The tabulated ML-estimated shear wave velocity of Ti2AlN0.85Sb0.15 is 4.6 km·s⁻¹.
Cl16Se3Te datasheet
ML-estimated shear wave velocity (typ.): 1.4 km/s